Estimates for ideal, clean interfaces

| Compound | Theory | Remark | Work of separation W_sep [J m-2] |
|---|---|---|---|
| Au(111) on GaN(10−10) (wurtzite structure) | ML-predicted r2SCAN+rVV10 | this method failed its lab check | 1.6 |
| cubic holmium monotelluride (100)/tetragonal Mo5Ge3 (100) | ML-predicted r2SCAN+rVV10 | - | 1.76 |
| Sb(0001) on ZrSi2(001) (C49 structure) | ML-predicted r2SCAN+rVV10 | this method has passed no lab check, and failed one on pairs that react | 0.82 |
| cubic calcium sulfide (100)/cubic germanium telluride (110) | ML-predicted r2SCAN+rVV10 | - | 0.46 |
| P63/mcm Mn5Ge3(10-10) on Pna21 BeSiN2(010) | ML-predicted r2SCAN+rVV10 | this method failed a lab check: work of separation | 1.83 |
| cubic copper (100)/monoclinic magnesium metavanadate (10-1) | ML-predicted r2SCAN+rVV10 | this method failed a lab check: work of separation | 1.07 |
| tetragonal VNi3 (001)/cubic sodium selenide (111) | ML-predicted r2SCAN+rVV10 | this method failed a lab check: work of separation | 0.65 |
| hexagonal molybdenum phosphide (10-11)/tetragonal platinum(II) sulfide (110) | ML-predicted r2SCAN+rVV10 | this method failed a lab check: work of separation | 2.34 |
| rhombohedral bismuth (01-15)/rhombohedral indium monoselenide (0001) | ML-predicted r2SCAN+rVV10 | this method failed a lab check: work of separation | 0.22 |
| tetragonal Nb5Se4 (110)/hexagonal LaZn5 (11-21) | ML-predicted r2SCAN+rVV10 | - | 1.52 |
| tetragonal titanium aluminide (101)/tetragonal calcium molybdate (101) | ML-predicted r2SCAN+rVV10 | this method failed a lab check: work of separation | 1.8 |
| cubic HoMg (110)/monoclinic Cu6Sn5 (001) | ML-predicted r2SCAN+rVV10 | - | 2.59 |
| gallium (010) bonded to hafnium nitride (110) | ML-predicted r2SCAN+rVV10 | this method has passed no lab check, and failed one on pairs that react | 2.59 |
| P63/mmc Cr2AlC(0001) on Pm-3m TbHg(111) | ML-predicted r2SCAN+rVV10 | - | 3.29 |
| tantalum nitride (10-10) (P-62m)/cubic TbHg (110) | ML-predicted r2SCAN+rVV10 | - | 3.5 |
| cubic tantalum carbide (100)/orthorhombic Ru2Si (010) | ML-predicted r2SCAN+rVV10 | - | 3.03 |
| hexagonal tantalum diboride (0001)/rhombohedral titanium(III) oxide (0001) | ML-predicted r2SCAN+rVV10 | - | 3.39 |
| iridium (001) bonded to Mo-terminated trimolybdenum silicide (110) | ML-predicted r2SCAN+rVV10 | this method has passed no lab check, and failed one on pairs that react | 5.93 |
| cubic niobium nitride (100)/monoclinic titanium monoxide (20-1) | ML-predicted r2SCAN+rVV10 | - | 1.6 |
| hexagonal tungsten carbide (10-11)/tetragonal La2BiO2 (101) | ML-predicted r2SCAN+rVV10 | - | 1.88 |
| Y(0001) on Na2O(110) (antifluorite structure) | ML-predicted r2SCAN+rVV10 | this method failed a lab check: a work of adhesion's change between two substrates | 1.54 |
| tetragonal SrTiN2 (001)/orthorhombic lanthanum rhodate (001) | ML-predicted r2SCAN+rVV10 | - | 1.25 |
| monoclinic tantalum triselenide (001)/orthorhombic disilicon dinitride oxide (110) | ML-predicted r2SCAN+rVV10 | this method failed a lab check: work of separation | 0.5 |
| hexagonal vanadium diboride (10-11)/orthorhombic TlAgTe (100) | ML-predicted r2SCAN+rVV10 | this method failed a lab check: work of separation | 0.8 |